Estimated by a model fitted to DFT

- zinc-blende indium phosphide (space group F4̄3m, No. 216), substitutional Ga on the P site adjacent to substitutional Se on the P site: estimated HSE06 binding energy (positive if they attract) (Fermi level at the conduction band's bottom) 0.53 eV
- monoclinic hafnia (space group P2₁/c, No. 14), substitutional Lu on the Hf site adjacent to substitutional Mg on the Hf site: ML-estimated HSE06 binding energy (positive if they attract) (Lu_Hf(-1) + Mg_Hf(-2) → Lu_Hf–Mg_Hf(-3)) -0.33 eV